{"compound": "NaBaZrF7", "space_group": "Pnma", "method": "ML-r²SCAN + SOC", "conduction spin splitting coefficient α [eV Å]": 0.0000}
{"compound": "Al2VCo", "space_group": "Fm-3m, #225", "method": "ML-r²SCAN", "reflectance (650 nm) [%]": 46.8}
{"compound": "Pd5Mn4Pt", "space_group": "P4/mmm, #123", "method": "ML-r²SCAN", "Debye temperature [K]": 337}
{"compound": "SrLa2H8", "space_group": "Immm, #71", "method": "ML-r²SCAN", "r2SCAN gap without the coupling [eV]": 1.73}
{"compound": "Y2Ti2Fe", "space_group": "Cmce", "method": "ML-r²SCAN", "states at Fermi level [per eV per atom]": 0.93}
{"compound": "Sr3InGa8Cu12", "space_group": "Cmmm, #65", "method": "ML-r²SCAN", "states at Fermi level [per eV per atom]": 0.342}
{"compound": "CaPd2F8", "space_group": "C2/m, #12", "method": "ML-r²SCAN", "predicted least direct gap slope with log volume [eV]": 0.37}
{"compound": "amorphous Si52La38Zr10 oxynitride with 20% N", "method": "ML-r²SCAN with HSE06's shift", "remark": "a learned potential made the glass; this method failed a lab check", "refractive index at 633 nm": 1.926}
{"compound": "Hg5O4(AsO4)2", "space_group": "P-1, #2", "method": "ML-r²SCAN", "cohesive energy [eV/atom]": 2.89}
{"compound": "Ta3ZnRu4", "space_group": "Pmmm", "method": "ML-r²SCAN", "predicted band gap with spin-orbit coupling [eV]": 0.00}
{"compound": "SrF2(111) (fluorite structure)/Sb(0001) interface", "method": "ML-r²SCAN+rVV10", "remark": "this method failed a lab check", "contact angle [degrees]": 107}
{"compound": "Tl2CaSe2", "space_group": "R-3m, #166", "method": "ML-r²SCAN+rVV10 shifted to the HSE06 gap", "refractive index at 589 nm": 3.29}